{"formula": "lead fluoride", "sg": "I41/amd", "case": "neutral F-site vacancy, F-rich", "xc": "ML-r²SCAN", "defect formation energy [eV]": 5.1}
{"formula": "SrCa2LaPt", "sg": "P4/mmm", "case": "neutral Pt-site vacancy, Pt-rich", "xc": "ML-r²SCAN", "defect formation energy [eV]": 2.9}
{"formula": "Sb2O2Se", "sg": "I4/mmm", "case": "neutral Sb-site vacancy, Sb-rich", "xc": "ML-r²SCAN", "defect formation energy [eV]": 1.3}
{"formula": "AcIn5(BO3)6", "sg": "P-3", "case": "neutral O-site vacancy, O-rich", "xc": "ML-r²SCAN", "defect formation energy [eV]": 5.6}
{"formula": "Ba2ZnAl4Si3", "sg": "P-4m2", "case": "neutral Ba-site vacancy, Ba-rich", "xc": "ML-r²SCAN", "defect formation energy [eV]": 2.7}
{"formula": "CaPtSb2", "sg": "P4/nmm", "case": "neutral Sb vacancy, Sb-rich", "xc": "ML-r2SCAN+rVV10", "defect formation energy [eV]": 0.8}
{"formula": "Ca2CuMg2P3", "sg": "P63/mmc", "case": "neutral P-site vacancy, P-rich", "xc": "ML-r²SCAN", "defect formation energy [eV]": 4.0}
{"formula": "ScIn3Se6", "sg": "Pmm2", "case": "neutral Se-site vacancy, Se-rich", "xc": "ML-r2SCAN+rVV10", "defect formation energy [eV]": 1.6}